crystal, method, remark, density [g/cc]
glassy Sb21Si31S48, ML-r2SCAN+rVV10, a learned potential made the glass, 2.83
amorphous Al73Si27 oxynitride with 33% N, ML-r2SCAN+rVV10, a learned potential made the glass, 3.03
melt-quenched amorphous Sb36Nb64, ML-r2SCAN+rVV10, a learned potential made the glass, 7.84
amorphous Zr78Nb16Hf6 oxynitride with 48% N, ML-r2SCAN+rVV10, a learned potential made the glass, 5.85
glassy As18Ge11Te44S27, ML-r2SCAN+rVV10, a learned potential made the glass, 4.56
glassy 31.6Y2O3-34.2WO3-34.2CaO (mol%), ML-r2SCAN+rVV10, a learned potential made the glass, 5.36
amorphous Fe69B17Zr9C5, ML-r2SCAN meta-GGA, a learned potential made the glass, 7.20
glassy Hf0.7La0.3O0.906N0.629, ML-r2SCAN+rVV10, a learned potential made the glass, 8.61
glassy 39PbO-35TiO2-16ZrO2-10SiO2 (mol%), ML-r2SCAN+rVV10, a learned potential made the glass, 5.96
glassy 71In2O3-17Al2O3-12Ga2O3 (mol%), ML-r2SCAN+rVV10, a learned potential made the glass, 6.17
glassy Sb8S92, ML-r2SCAN+rVV10, a learned potential made the glass, 2.36
amorphous Si39W27Ge24Ti10 oxide, ML-r2SCAN+rVV10, a learned potential made the glass, 3.69